Within ML-r²SCAN with hybrid band edges, amorphous Nd0.6Ta0.4O1.16N0.5 on GaAs (remark: a learned potential made the glass; this method failed a lab check; 4f levels left out) is found to have a CBO (Nd0.6Ta0.4O1.16N0.5 relative to GaAs) of 1.4 eV.
a-Ti0.6Si0.4O2/InAlAs2 was studied in ML-r²SCAN with hybrid band edges (remark: a learned potential made the glass; this method failed a lab check), where its CBO (Ti0.6Si0.4O2 relative to InAlAs2) equals 1.0 eV.